AgPd₆Ta (space group P4/mmm, no. 123) by ML-r2SCAN meta-GGA => reflectivity (550 nm) 64.8 %
Co₇Hg₃Ti (space group P3̄, no. 147) by ML-r2SCAN meta-GGA => electronic density of states at the Fermi level N(EF) 0.67 per eV per atom